Surrogate-model predictions

3C-CSi, complex of aluminum at the silicon position and zinc at the carbon position; surrogate HSE06; pairing energy for Al_Si (q = -1) + Zn_C (q = +1) ⇌ (Al_Si–Zn_C) (q = 0) (isolated defects minus complex) 1.09 eV
HfO2 in Pca21, Se migration by the vacancy mechanism, polar orthorhombic, on O's site, paired with a vacancy of O, charge +2; surrogate r²SCAN; migration barrier 1.99 eV
InP, interstitial vanadium diffusion, 3+ charge state; ML-predicted HSE06; migration barrier 1.46 eV
β-N4Si3, complex of carbon at the silicon position and magnesium at the silicon position; ML-estimated HSE06; pairing energy for C_Si (q = 0) + Mg_Si (q = -2) ⇌ (C_Si–Mg_Si) (q = -2) (isolated defects minus complex) 0.62 eV